Rough figures, taken from calculations and perturbed at random

At the approximate hybrid DFT (HSE06) level, Sr_{Hf}–N_{O} in polar orthorhombic hafnium(IV) oxide (space group Pca2_1) shows an ε(3−/2−) − E_v of 3 eV. According to approximate hybrid DFT (HSE06), Ti_{Al}–La_{Al} in alpha-aluminum(III) oxide has an ε(2−/−) − E_v of 7.98 eV.